Values estimated by a neural network for materials that may not exist

We ran ML-r²SCAN on the a-Al₂O₃–OsPt interface (remark: a learned potential made the glass) and found that its rigid work of separation is 1.4 J/m².

We ran ML-r²SCAN on Ni3Pt on amorphous HfO2 (remark: a learned potential made the glass) and found that its rigid work of separation is 2.0 J/m².

We ran ML-r²SCAN on the a-ZrO₂–largely disordered CaOs interface (remark: a learned potential made the glass) and found that its rigid work of separation is 4.1 J/m².

We ran ML-r²SCAN on the a-Al₂O₃–HfIn interface, with 7 interfacial O atoms per nm² (remark: a learned potential made the glass) and found that its rigid work of separation is 2.7 J/m².

When the a-ZrO₂–crystalline Pd₃AuN₄ interface is calculated with ML-r²SCAN (remark: a learned potential made the glass), the rigid work of separation is 1.5 J/m².

We ran ML-r²SCAN on the a-HfSiO₄–Cu₃Pt interface (remark: a learned potential made the glass) and found that its rigid work of separation is 0.9 J/m².

When the a-HfO₂–largely disordered Hf₃Y interface, with 7 interfacial O atoms per nm² is calculated with ML-r²SCAN (remark: a learned potential made the glass), the rigid work of separation is 3.4 J/m².

When the a-SiO₂–Ca₃Pt interface is calculated with ML-r²SCAN (remark: a learned potential made the glass), the rigid work of separation is 2.5 J/m².

We ran ML-r²SCAN on the a-HfO₂–largely disordered Zr₃Ni interface (remark: a learned potential made the glass) and found that its rigid work of separation is 3.9 J/m².

We ran ML-r²SCAN on Co3Mg on amorphous SiO2 (remark: a learned potential made the glass) and found that its rigid work of separation is 1.3 J/m².

We ran ML-r²SCAN on the a-HfO₂–crystalline W₃HfC₄ interface, with 2 interfacial O atoms per nm² (remark: a learned potential made the glass) and found that its rigid work of separation is 3.5 J/m².

When the a-HfO₂–largely disordered La₃Si interface, with 4.5 interfacial O atoms per nm² is calculated with ML-r²SCAN (remark: a learned potential made the glass), the rigid work of separation is 3.6 J/m².